Surrogate-model predictions

## orthorhombic SrSnO₃(010)/tetragonal Sr₃Ti₂O₇(001) stack
ML-predicted r²SCAN+rVV10 results
W_sep: 2.76 J/m^2

## face-centered cubic Rh(111)/orthorhombic BaZnOS(011) stack
ML-predicted r²SCAN+rVV10 results
remark: this method failed a lab check: work of separation
W_sep: 1.46 J/m^2

## tetragonal Zr₂Si(101)/pyroxene-type BiGaO₃(001) stack
ML-predicted r²SCAN+rVV10 results
remark: this method failed a lab check: work of separation
W_sep: 2.32 J/m^2

## Mn5Si3-type Ti₅Si₃(101̄0)/hexagonal Mn₅Ge₃(101̄0) stack
ML-predicted r²SCAN+rVV10 results
W_sep: 3.95 J/m^2